Estimates, from a fitted model

# ML-estimated bulk modulus K [GPa]; ML-estimated Young's modulus [GPa]; ML-estimated T_m [K]; ML-estimated coefficient of linear thermal expansion [ppm/K]; ML-estimated average volume per atom [Å³]
intermetallic Fe₀.₀₉Pt₀.₉₁ 270, 213, 1700, 9.6, 14.8
magnesium zirconium oxide (Mg₂ZrO₄) 150, 222, 2300, 9.0, 11.1
MoCoSb 160, 177, 1500, 10.0, 16.7
Nb₆AlSiC₄ 210, 318, 2500, 8.4, 13.1
Sr₀.₉₉Ca₀.₀₁N₂O₆ 34, 32.9, 890, 25.3, 13.1
BaFI0.69Br0.31 37, 41.9, 1200, 26.2, 28
Au2Se 51, 15.1, 950, 11.2, 23
PO 13, 27.3, 590, 28.4, 16.6